Estimated by a model fitted to DFT

* film of AlB2-type YSi₂(112̄0) on PtTe₂(0001): surrogate r2SCAN+rVV10 work of separation 0.8 J/m²
* film of Ni₃Sn₄(001) on CdO(100): surrogate r2SCAN+rVV10 (remark: this method failed a lab check: work of separation) work of separation 1.1 J/m²
* P-3m1 La2O2S(0001) on Fm-3m TmN(100): surrogate r2SCAN+rVV10 work of separation 0.9 J/m²
* film of TbHg(110) on Mo(110): surrogate r2SCAN+rVV10 work of separation 3.2 J/m²
* film of Na(110) on Sr₃Sn₂O₇(100): surrogate r2SCAN+rVV10 (remark: this method failed a lab check: work of separation) work of separation 0.5 J/m²
* film of CsAgO(110) on TlBr(110): surrogate r2SCAN+rVV10 work of separation 0.5 J/m²
* film of Ru(101̄1) on CrB₄(001): surrogate r2SCAN+rVV10 work of separation 5.2 J/m²
* P21/m V2O5(001) on I41/a NbO2(100): surrogate r2SCAN+rVV10 work of separation 1.1 J/m²
* P63/mmc InGaO3(11-20) on R-3m CuFeO2(01-12): surrogate r2SCAN+rVV10 work of separation 1.2 J/m²
* film of Y₂C(0001) on TaB₂(0001): surrogate r2SCAN+rVV10 work of separation 4.1 J/m²
* P-6m2 WN(10-10) on R-3m KHoS2(10-14): surrogate r2SCAN+rVV10 (remark: this method failed a lab check: work of separation) work of separation 0.6 J/m²
* Cmcm DyCl3(001) on Pmn21 AgCu2PS4(010): surrogate r2SCAN+rVV10 work of separation 0.2 J/m²
* P-4m2 HgCdTe2(112) [zincblende (110)] on F-43m HfPdSn(100): surrogate r2SCAN+rVV10 work of separation 1.4 J/m²
* Pm-3m ScPt(110) on P6/mmm NbAu2(10-11): surrogate r2SCAN+rVV10 work of separation 3.1 J/m²
* film of Mg(101̄0) on Ti₂C(100): surrogate r2SCAN+rVV10 work of separation 1.8 J/m²
* film of Ti(101̄0) on CuMnAs(100): surrogate r2SCAN+rVV10 work of separation 3.5 J/m²
* film of YNiSb(110) on RbLaS₂(101̄4): surrogate r2SCAN+rVV10 work of separation 0.9 J/m²
* film of ScAl₃(100) on Cs₂PtCl₆(110): surrogate r2SCAN+rVV10 (remark: this method failed a lab check: work of separation) work of separation 1.1 J/m²
* Im-3m Mo(111) on Pm-3m TmMg(110): surrogate r2SCAN+rVV10 work of separation 3.3 J/m²
* film of Ta₂AlC(0001) on Ga₄GeO₈(201̄): surrogate r2SCAN+rVV10 (remark: this method failed a lab check: work of separation) work of separation 2.7 J/m²
* P63/mcm Ti5Si3(10-10) on Pm-3m LaZn(110): surrogate r2SCAN+rVV10 work of separation 2.8 J/m²
* film of Y₂C(0001) on Pt(100): surrogate r2SCAN+rVV10 work of separation 4.9 J/m²
* film of ZrIr₃(100) on Ag(110): surrogate r2SCAN+rVV10 work of separation 3.3 J/m²
* film of AuSn(101̄1) on IrO₂(110): surrogate r2SCAN+rVV10 work of separation 2.3 J/m²
* Fm-3m Co2MnSn(100) on P63/mmc LaSeF(0001): surrogate r2SCAN+rVV10 (remark: this method failed a lab check: work of separation) work of separation 1.4 J/m²
* film of TaAs₂(101̄) on V₃Sb(111): surrogate r2SCAN+rVV10 work of separation 3 J/m²
* film of Cu₂GeTe₃(010) on NiSi(111): surrogate r2SCAN+rVV10 work of separation 1.7 J/m²
* film of WC(101̄0) on CuS(0001): surrogate r2SCAN+rVV10 work of separation 2.3 J/m²
* film of ZrTe₂(0001) on Zr₅Te₆(101̄0): surrogate r2SCAN+rVV10 work of separation 0.3 J/m²
* In(101)–fluorite-structured NiSi₂(111) interface: surrogate r2SCAN+rVV10 (remark: this method has passed no lab check, and failed one on pairs that react) work of separation 1.4 J/m²
* I4/m Ta4N5(100) on P42/mnm CoGa3(001): surrogate r2SCAN+rVV10 work of separation 2.5 J/m²
* film of FeSn(202̄1) on GaF₃(011̄2): surrogate r2SCAN+rVV10 (remark: this method failed a lab check: work of separation) work of separation 0.6 J/m²